Approximate values: calculated results with some random noise added.

If you need the migration energy barrier along the [0 0 1] direction for the tungsten–vacancy pair moving on the tantalum sublattice in WC-type TaN (P-6m2), approximate DFT-r2SCAN gives about 3.84 eV.
Applied to Co_i migration in GaP (net charge 0, unpaired electrons: 1) (remark: The search reached its limit of time before it had tried every likely hop, so a lower path is likelier than usual), approximate DFT-HSE06 gives the three-dimensional migration energy as about 0.38 eV.
Method: approximate DFT-r2SCAN; property: three-dimensional migration energy; structure: the phosphorus–vacancy pair moving on the arsenic sublattice in AlAs (singly negative); value: 2.7 eV.
Within the approximate DFT-r2SCAN approximation, the migration energy barrier along the [0 0 1] direction for O_i migration in β-Si3N4 (P6_3/m, doubly negative) takes the value 1.12 eV.
Note on the boron–vacancy pair moving on the yttrium sublattice in rhombohedral YOF (R-3m, triply negative) (remark: The lowest form's or the saddle's largest moves, in the smaller cell and then in HSE06, add up to over 0.8 Å, so HSE06's value is less sure): E_m in the (0 0 1) plane with approximate DFT-HSE06 is about 2.21 eV.
For Ti_i migration in AlN (doubly positive, unpaired electrons: 2) (remark: r2SCAN's barrier changed by +0.32 eV from the smaller supercell to the larger, so it may not be converged in the cell's size; The lowest form's or the saddle's largest moves, in the smaller cell and then in HSE06, add up to over 0.8 Å, so HSE06's value is less sure), the E_m in the (0 0 1) plane at the approximate DFT-HSE06 level of theory is 2.15 eV.
Evaluating the three-dimensional migration energy for Ag_i migration in fluorite-type CaF2 (Fm-3m, singly positive) (remark: r2SCAN's barrier changed by -0.33 eV from the smaller supercell to the larger, so it may not be converged in the cell's size) with approximate DFT-r2SCAN gives 2.0 eV.
